formula  space group  case  method  remark  result
BiAsO4  I41/amd, no. 141  -  ML-r2SCAN, quasi-harmonic to first order  -  mean linear thermal expansion at 300 K by r2SCAN 7.1 10⁻⁶/K
Sr2AgGa3  P-3m1, no. 164  -  ML-r2SCAN  -  predicted band gap 0.00 eV
Zr2Al3C4  P63/mmc, no. 194  -  ML-r2SCAN+rVV10  -  plasma frequency 3.78 eV
AgAl3GeSb2  Imm2, no. 44  -  ML-GW (G0W0@r2SCAN)  -  predicted band gap 1.00 eV
DyZr3Ga4  C2/m, no. 12  -  ML-PBEsol  -  phonon-limited resistivity at 300 K 56 μΩ cm
C4H4ClN2NaO3  C2/c, no. 15  -  ML-HSE06  -  predicted band gap 4.56 eV
YFrSe2  P3m1, no. 156  temperature: 300  ML-r2SCAN  -  mean lattice thermal conductivity with one isotope of each element at 300 K by the Boltzmann equation in r2SCAN 2.11 W/(m K)
Ba7Al3N2  P2/m, no. 10  -  ML-r2SCAN  -  phonon-limited resistivity at 300 K 164 μΩ cm
BaV2O6  P-1  -  ML-r2SCAN  without LO-TO splitting  highest zone-center phonon 954 cm⁻¹
film of Pb(111) on rutile-type GeO2(110)  -  -  ML-r2SCAN+rVV10  this method failed a lab check  work of separation 0.82 J/m²
Li2ZnO2  C2/m, no. 12  -  ML-r2SCAN  -  electronic permittivity 3.26
CaPu2ScBi4  P2/m, no. 10  -  ML-r2SCAN+rVV10  -  plasma frequency 1.60 eV
a-Hf-Si-Sr-O (cation ratio Hf:Si:Sr = 78:17:5)  -  -  ML-r2SCAN with HSE06's shift  a learned potential made the glass; this method failed a lab check  predicted Tauc gap 5.65 eV
Tc3Rh in contact with a-Al2O3  -  -  ML-r2SCAN  a learned potential made the glass  unrelaxed work of separation 1.88 J/m²
Ir6(BO3)5F3  P63/m, no. 176  -  ML-HSE06  -  predicted band gap 2.98 eV
a-Se-As-In (35 at.% As and 22 at.% In, balance Se)  -  -  ML-r2SCAN+rVV10  a learned potential made the glass  Young's modulus 28.2 GPa
GaMn5S8  F-43m, no. 216  -  ML-HSE06  -  predicted band gap 0.00 eV
amorphous Y72Si28 oxynitride with 24% N  -  -  an ML model of a learned potential  -  density 4.62 g/cm³
NdZnPO  P4/nmm, no. 129  zinc-on-neodymium antisite, in the growth limit that most favours this defect  ML-r2SCAN with HSE06 band edges  further charges may be stable  formation energy with Fermi level in mid gap 2.43 eV
Gd2Ho4Te3Se6  Immm, no. 71  -  ML-r2SCAN+rVV10 and PBEsol+U  -  electronic permittivity 7.96
film of Re(0001) on Al-ended AlB2(10−14)  -  -  ML-r2SCAN+rVV10  this method failed a lab check  work of separation 3.76 J/m²
KPt4Rh  P-6m2, no. 187  (30-31) slab  ML-r2SCAN  -  surface energy 1.37 J/m²
CsFe6CoB3N9O38  P-1, no. 2  -  ML-HSE06  -  predicted band gap 3.36 eV
Ac2RhIrO6  C2/m, no. 12  (310) slab  ML-r2SCAN  -  ionization energy 4.02 eV